Neural-network predictions for possibly hypothetical materials:

When an Y₃Be electrode on a-SiO₂ is calculated with ML-r2SCAN (remark: a learned potential made the glass), the unrelaxed W_ad is 3.55 J/m2.

We ran ML-r2SCAN on a crystalline NbRu electrode on a-Al₂O₃ (remark: a learned potential made the glass) and found that its unrelaxed W_ad is 2.97 J/m2.

When Zn3Ta on amorphous ZrO2 with 7 O/nm² between them is calculated with ML-r2SCAN (remark: a learned potential made the glass), the unrelaxed W_ad is 2.98 J/m2.

When Sn3Zr on amorphous SiO2 is calculated with ML-r2SCAN (remark: a learned potential made the glass), the unrelaxed W_ad is 0.10 J/m2.

We ran ML-r2SCAN on Ta3Pb on amorphous SiO2 (remark: a learned potential made the glass) and found that its unrelaxed W_ad is 0.38 J/m2.

When a Sr₃Hf electrode on a-Al₂O₃ is calculated with ML-r2SCAN (remark: a learned potential made the glass), the unrelaxed W_ad is 2.68 J/m2.

We ran ML-r2SCAN on an In₃Ti electrode on a-HfO₂, with 2 O/nm² at the interface (remark: a learned potential made the glass) and found that its unrelaxed W_ad is 2.01 J/m2.

We ran ML-r2SCAN on a Mg₃Re electrode on a-HfO₂, with 4.5 O/nm² at the interface (remark: a learned potential made the glass) and found that its unrelaxed W_ad is 3.12 J/m2.

We ran ML-r2SCAN on a crystalline Mo₃AlC₄ electrode on a-Al₂O₃ (remark: a learned potential made the glass) and found that its unrelaxed W_ad is 1.52 J/m2.

When a crystalline MoTaC₂ electrode on a-SiO₂ is calculated with ML-r2SCAN (remark: a learned potential made the glass), the unrelaxed W_ad is 0.76 J/m2.

When crystalline NbZrN2 on amorphous Al2O3 is calculated with ML-r2SCAN (remark: a learned potential made the glass), the unrelaxed W_ad is 1.16 J/m2.

When a crystalline AlCr electrode on a-HfO₂ is calculated with ML-r2SCAN (remark: a learned potential made the glass), the unrelaxed W_ad is 2.45 J/m2.

When a Ni₃Au electrode on a-HfSiO₄ is calculated with ML-r2SCAN (remark: a learned potential made the glass), the unrelaxed W_ad is 0.62 J/m2.

We ran ML-r2SCAN on a MoMg electrode on a-SiO₂ (remark: a learned potential made the glass) and found that its unrelaxed W_ad is 1.30 J/m2.

We ran ML-r2SCAN on a crystalline W₃YN₄ electrode on a-HfO₂ (remark: a learned potential made the glass) and found that its unrelaxed W_ad is 2.06 J/m2.

When a Co₃Pb electrode on a-HfSiO₄ is calculated with ML-r2SCAN (remark: a learned potential made the glass), the unrelaxed W_ad is 0.15 J/m2.